- RuIrSb6 (C2/m), (131) surface: ML-r2SCAN+rVV10 surface energy 1.11 J/m²
- ScHf3V8 (Cm): ML-r²SCAN formation energy 0.07 eV per atom
- rhombohedral FrCs3Y4F16 (R3): ML-r²SCAN (remark: without LO-TO splitting) highest zone-center phonon 486 cm⁻¹
- amorphous Hf0.38Al0.34Y0.28O1.69: ML-r²SCAN (remark: a learned potential made the glass) static dielectric constant 15.8
- tetragonal Al4Zn11Fe7Ir2 (P4/nmm): ML-r²SCAN shear modulus 59 GPa
- rhombohedral NaInCl2 (R-3m), (01-15) slab: ML-r²SCAN ionization energy 5.17 eV
- amorphous Al83Hf17 oxynitride with 62% N: ML-r2SCAN+rVV10 (remark: a learned potential made the glass) formation energy -2.09 eV/atom
- rhombohedral cuprous ferrite (R-3m): ML-r2SCAN, quasi-harmonic to first order mean linear thermal expansion at 300 K by r2SCAN 6.1 10⁻⁶/K
- tetragonal ZrZn2 (I41/amd): ML-r²SCAN mean linear thermal expansion at 300 K 12.1 ppm/K
- cubic barium selenide (Fm-3m), Sb_{Se} defect: ML-r2SCAN+rVV10 with HSE06 band edges (remark: further charges may be stable) transition level above valence band (0/-1) 1.42 eV
- cubic CdTe(110) on cubic BaSnO3(110): ML-r2SCAN+rVV10 (remark: this method failed a lab check) work of separation 0.78 J/m²
- rhombohedral Sc20Zr7N26 (R-3m): ML-r²SCAN plasma frequency 3.98 eV